1. Pna21 ZnGeN2 (100)/I4/mmm Sr4N2O (001) heterojunction: ML-r²SCAN+rVV10 with HSE06 band edges valence offset (film less substrate) -0.75 eV
2. I-42m Cu2CdSnS4 (001)/Fm-3m KF (100) heterojunction: ML-r²SCAN+rVV10 with HSE06 band edges valence offset (film less substrate) 3.63 eV
3. P63mc ZnO (11-20)/F-43m GaAs (100) heterojunction: ML-r²SCAN+rVV10 with HSE06 band edges valence offset (film less substrate) -1.95 eV
4. I-42d CuInSe2 (110)/I41/amd ZrSiO4 (100) heterojunction: ML-r²SCAN+rVV10 with HSE06 band edges valence offset (film less substrate) 3.69 eV
5. Fm-3m NaF (100)/P4/nmm Bi2OS2 (001) heterojunction: ML-r²SCAN+rVV10 with HSE06 band edges valence offset (film less substrate) -3.52 eV
6. P-3m1 La2O2S(0001) on Fm-3m MgO(100): ML-r²SCAN+rVV10 with HSE06 band edges valence offset (film less substrate) 0.60 eV
7. I-42m Cu2ZnGeS4 (001)/P63mc GaN (11-20) heterojunction: ML-r²SCAN+rVV10 with HSE06 band edges valence offset (film less substrate) 0.45 eV
8. I41/amd GdVO4 (110)/C2/c Nb2O5 (111) heterojunction: ML-r²SCAN+rVV10 with HSE06 band edges (remark: 4f levels left out) valence offset (film less substrate) -0.53 eV
9. P3121 B2O3 (01-11)/Pnma SrGd2O4 (100) heterojunction: ML-r²SCAN+rVV10 with HSE06 band edges (remark: 4f levels left out) valence offset (film less substrate) -2.80 eV
10. P21/c BaO2H2 (001)/F-43m BeSe (110) heterojunction: ML-r²SCAN+rVV10 with HSE06 band edges valence offset (film less substrate) -1.14 eV
11. Pnma CaZrO3(100) on Pnma GdAlO3(001): ML-r²SCAN+rVV10 with HSE06 band edges (remark: 4f levels left out) valence offset (film less substrate) -0.31 eV
12. Pnma LaLuO3 (100)/Fm-3m PbTe (110) heterojunction: ML-r²SCAN+rVV10 with HSE06 band edges valence offset (film less substrate) -2.43 eV
13. P-4m2 InGaP2(001) [zincblende (100)] on P-3m1 Ba3MgNb2O9(01-11): ML-r²SCAN+rVV10 with HSE06 band edges valence offset (film less substrate) 2.51 eV
14. F-43m ZnTe(110) on F-43m GaAs(110), fit 3: ML-r²SCAN+rVV10 with HSE06 band edges valence offset (film less substrate) -0.28 eV
15. I-42m Cu2CdSiTe4 (001)/Fm-3m LiBr (100) heterojunction: ML-r²SCAN+rVV10 with HSE06 band edges valence offset (film less substrate) 2.66 eV
16. Immm Rb2PtS2(011) on P42/ncm AuBr(001): ML-r²SCAN+rVV10 with HSE06 band edges valence offset (film less substrate) 1.37 eV
17. I-42m Zr3GeO8 (001)/Fm-3m GeTe (100) heterojunction: ML-r²SCAN+rVV10 with HSE06 band edges valence offset (film less substrate) -4.56 eV
18. Fd-3m Si (110)/Pa-3 RuTe2 (100) heterojunction: ML-r²SCAN+rVV10 with HSE06 band edges valence offset (film less substrate) 0.72 eV
19. Pnma YAlO3 (100)/Fm-3m GeTe (110) heterojunction: ML-r²SCAN+rVV10 with HSE06 band edges valence offset (film less substrate) -4.16 eV
20. P4/nmm BiOCl(001) on P-4m2 InGaSb2(100) [zincblende (110)]: ML-r²SCAN+rVV10 with HSE06 band edges valence offset (film less substrate) -3.64 eV
21. Fm-3m SrF2 (111)/Fd-3m La2Zr2O7 (110) heterojunction: ML-r²SCAN+rVV10 with HSE06 band edges valence offset (film less substrate) -2.79 eV
22. Cmme Pb2OClF(001) on P-43m Ag3TaS4(100): ML-r²SCAN+rVV10 with HSE06 band edges valence offset (film less substrate) -1.51 eV
23. Pm-3m BaSnO3 (100)/P42/mnm MgTa2O6 (101) heterojunction: ML-r²SCAN+rVV10 with HSE06 band edges valence offset (film less substrate) 0.05 eV
24. Imma Zn2SnO4(010) [spinel (110)] on P3121 Te(10-10), fit 2: ML-r²SCAN+rVV10 with HSE06 band edges valence offset (film less substrate) -2.22 eV